Crystal  Space group  Theory  Remark  Estimated energy gap [eV]
PmHfTe3Cl  C2/m  ML-HSE06  4f levels left out  0.80
SrAg2GeF8  P2/m  ML-HSE06  -  3.69